Machine-learning estimates, not calculations

Within surrogate HSE06, the nearest-neighbour pair of interstitial Mn and the N interstitial in polar orthorhombic HfO2 (Pca21) is found to have a binding energy (positive if they attract) (Mn_i(0) + N_i(-1) → Mn_i–N_i(-1)) of 0.45 eV. A complex of B on the C site and interstitial Co in 4H-SiC was studied in surrogate HSE06, where its binding energy for B_C(-1) + Co_i(+1) → B_C–Co_i(0) equals 1.09 eV.